ML-HSE gives CrLiGe$_{2}$O$_{6}$ (space group #15) a reflectance below the gap of 0.089.